Task: estimate the ML-r2SCAN with HSE06 band edges result for CuAl on SiGe(001) (remark: this method failed a lab check).
Answer: Schottky barrier Φn 0.67 eV

Task: estimate the ML-r2SCAN meta-GGA result for LiPrF4 (Pnma, No. 62).
Answer: high-frequency dielectric constant ε∞ 2.39

Q: What does an ML model of a learned potential give for amorphous S93Sc7 oxide?
A: The specific mass is 2.92 g/cm³.

Task: estimate the ML-PBEsol+SOC result for ScRh2Si (P1).
Answer: resistivity ρ at 300 K 96 uOhm cm

Q: What does ML-r2SCAN+rVV10 give for the monolayer ZrSe2/W(110) interface?
A: The energy per unit area to separate the interface into unrelaxed slabs is 1.82 J m⁻².

Q: What does ML-r2SCAN meta-GGA give for melt-quenched amorphous Si0.73Al0.14Ti0.13O1.4N0.35 (remark: a learned potential made the glass)?
A: The formation energy per atom (ΔEf) is -2.52 eV per atom.

Task: estimate the ML-r2SCAN with hybrid band edges result for a-In0.6Al0.4O0.91N0.39/4H-SiC (remark: a learned potential made the glass; this method failed a lab check).
Answer: conduction band lineup (In0.6Al0.4O0.91N0.39 measured from 4H-SiC) -1.73 eV

Q: What does ML-r2SCAN+rVV10 give for amorphous Ge16Se36S48 (remark: a learned potential made the glass)?
A: The gravimetric density is 3.16 g/cm³.

Q: What does ML-HSE06+SOC give for the AlxGa1−xSb (x = 0.125)/In0.125Al0.75Ga0.125As0.625Sb0.375 heterojunction on GaAs0.125Sb0.875(001) (remark: this method failed a lab check)?
A: The conduction band lineup (In0.125Al0.75Ga0.125As0.625Sb0.375 measured from Al0.125Ga0.875Sb) is 0.02 eV.

Task: estimate the ML-r2SCAN+rVV10 with HSE06 band edges result for the rhombohedral LaAlO3(01-12)/Ag2ZnSiS4(010) heterointerface.
Answer: valence band lineup (LaAlO3 measured from Ag2ZnSiS4) -0.82 eV

Q: What does ML-r2SCAN with HSE06 band edges give for interstitial H in Y4Al2O9 (P21/c) (in the growth that favours it most) (remark: further charges may be stable)?
A: The formation energy ΔEf with the Fermi level at the center of the bandgap is 0.76 eV.

Task: estimate the ML model of the study of a defect (r2SCAN, against HSE06's band edges, with one trapped carrier's self-interaction removed) result for sulfur substituting for bismuth in Bi2Ge3O9 (P63/m, No. 176) (remark: further charges may be stable).
Answer: E_f(defect) at EF = (EV + EC)/2 for the most favorable chemical potentials 2.20 eV